Estimates from a network trained on simulations for known or invented materials.

According to ML-DFT-r2SCAN, Sr2Ca2AgPt2Au (Cm, no. 8) has an interband ε_2 at 5 eV of 4.3. At the ML-DFT-r2SCAN level, TaPdNi6 (P4/mmm, no. 123) shows an interband ε_2 at 5 eV of 7.5. At the ML-DFT-r2SCAN level, MnCo3Si6 (P2/m, no. 10) shows an interband ε_2 at 5 eV of 16. According to ML-DFT-r2SCAN, Ca3Ti4V4SnIr4 (P1, no. 1) has an interband ε_2 at 5 eV of 10.